# ML estimates for real and hypothetical materials (not calculations)

With ML-r²SCAN+rVV10, we obtain for loellingite FeAs₂(101) on top of hexagonal MoSe₂(0001) (remark: this method failed a lab check) a work of separation of 0.55 J/m^2. Calculations on Fm-3m Rh(110) on P21/m HfSe3(001) with ML-r²SCAN+rVV10 (remark: this method failed a lab check) yield a work of separation of 2.03 J/m^2. Calculations on face-centered cubic Ag(111) on top of cubic LaCd(111) with ML-r²SCAN+rVV10 (remark: this method failed a lab check) yield a work of separation of 1.96 J/m^2. Calculations on Im-3m Cr(100) on P63/mmc BaAgP(11-20), fit 2 with ML-r²SCAN+rVV10 (remark: this method failed a lab check) yield a work of separation of 1.68 J/m^2. Calculations on Fd-3m LaMg2(110) on Pnma MoO3(100) with ML-r²SCAN+rVV10 (remark: this method failed a lab check) yield a work of separation of 4.20 J/m^2. With ML-r²SCAN+rVV10, we obtain for trigonal Ge₂As₂Te₅(0001) on top of cubic Si(100) (remark: this method failed a lab check) a work of separation of 0.97 J/m^2. Calculations on hexagonal PtSn(101̄1) on top of cubic Mg₃NF₃(100) with ML-r²SCAN+rVV10 (remark: this method failed a lab check) yield a work of separation of 1.18 J/m^2. Calculations on I4/mcm AgAuF4(112) on R-3m RbHoS2(10-11) with ML-r²SCAN+rVV10 (remark: this method failed a lab check) yield a work of separation of 1.28 J/m^2. With ML-r²SCAN+rVV10, we obtain for I41/amd Sn(110) on F-43m BeTe(110) (remark: this method failed a lab check) a work of separation of 0.50 J/m^2. With ML-r²SCAN+rVV10, we obtain for hexagonal Sr(101̄0) on top of orthorhombic CuSbS₂(001) (remark: this method failed a lab check) a work of separation of 2.58 J/m^2. Calculations on Fm-3m ThO2(111) on P-3m1 Zr5Te6(10-11) with ML-r²SCAN+rVV10 (remark: this method failed a lab check) yield a work of separation of 0.80 J/m^2. Calculations on CsCl-type TiTc(110) on top of tetragonal AgTaF₆(001) with ML-r²SCAN+rVV10 (remark: this method failed a lab check) yield a work of separation of 1.23 J/m^2.